{"compound": "Zn3Mn2ZrO9", "space_group": "P-3m1", "method": "ML-r2SCAN+U", "ab-plane hole mass [m₀]": 2.92}
{"compound": "In6IrO12", "space_group": "R-3", "method": "ML-r²SCAN", "ab-plane hole mass [m₀]": 5.7}
{"compound": "ZnTc2O8", "space_group": "P-3m1", "method": "ML-r2SCAN+rVV10", "ab-plane hole mass [m₀]": 3.3}
{"compound": "Pa2O4Te", "space_group": "R-3m", "method": "ML-r²SCAN", "ab-plane hole mass [m₀]": 0.50}
{"compound": "InAl3(BO3)4", "space_group": "R32", "method": "ML-r²SCAN", "ab-plane hole mass [m₀]": 7.6}
{"compound": "Cs2CdI2Cl2", "space_group": "I4/mmm", "method": "ML-r2SCAN+rVV10", "ab-plane hole mass [m₀]": 1.55}
{"compound": "AgPS3", "space_group": "P42/mnm", "method": "ML-r2SCAN+rVV10", "ab-plane hole mass [m₀]": 2.03}
{"compound": "KTlNiI6", "space_group": "P3m1", "method": "ML-r2SCAN+U", "ab-plane hole mass [m₀]": 1.55}
{"compound": "chalcopyrite-type BeSiP2", "method": "ML-r²SCAN", "ab-plane hole mass [m₀]": 0.42}
{"compound": "CsSr2IO6", "space_group": "R3", "method": "ML-r²SCAN", "ab-plane hole mass [m₀]": 9.5}
{"compound": "BaThAs2", "space_group": "R-3m", "method": "ML-r2SCAN+rVV10", "ab-plane hole mass [m₀]": 0.44}
{"compound": "Rb2MgCr2O8", "space_group": "R-3m", "method": "ML-r²SCAN", "ab-plane hole mass [m₀]": 2.80}